# Neural-network predictions for known or invented materials

We ran ML-r2SCAN on tetragonal CaFeO₁₀Sr₃Th₂ [I4mm, #107] and found that its magnetization is 0.142 T.
When orthorhombic MgPt₄ [Immm, #71] is calculated with ML-r2SCAN, the resistivity × MFP along the best axis is 8.1 ×10⁻¹⁶ Ω m².
We ran ML-r2SCAN+U shifted to the HSE06 gap on orthorhombic AsCoO₄Sc [Imma, #74] and found that its direct absorption edge (α = 10 μm⁻¹) is 4.23 eV.
We ran ML-r2SCAN on orthorhombic CuLa₂Sn₃ [Fmmm, #69] and found that its absorptive part of the interband relative permittivity at 0.75 eV is 23.3.